Estimates, from a fitted model

# ML-estimated enthalpy of formation ΔH_f [eV per atom]; ML-estimated isotropic shear modulus [GPa]; ML-estimated highest phonon frequency [cm⁻¹]
CaPd4: -0.41 48.7 250
Al2Mn3O6 (space group Pa-3, No. 205): -2.69 70 713
Rb2CCl4F2: -1.72 4.66 1147
Sc3Sb7: -0.64 35.0 211
Ni4Ga4Al: -0.46 65 347
BiBr6Cs2Na: -1.51 8.8 179
NaRbTe (space group Pnma, No. 62): -1.16 8.9 160
Ag2FeGeS4: -0.42 20.0 381
ScKCs2I6: -1.66 6.3 200
Zn6TmAs5: -0.48 38.0 238
HoLaS3: -2.40 35.3 329
Ta3ClO8: -2.75 58 988
EuI3: -1.50 8.4 144
KF2: -1.98 8.9 477
Cs2RbCeCl6: -2.47 8.0 243
BaSnAs2O8: -2.01 33.5 940
CeHO (space group P4/nmm, No. 129): -2.43 48.6 1000
ZnS0.73Se0.27 (space group F-43m): -1.00 32.2 307
BrLiO3: -0.74 19.4 823
GdEr: -0.09 25.2 116
Nb0.86Pb0.14: -0.06 52 236
TlBr3: -0.58 5.7 220
SnAs2: -0.08 30.0 220
Ga3Nd: -0.60 40.8 219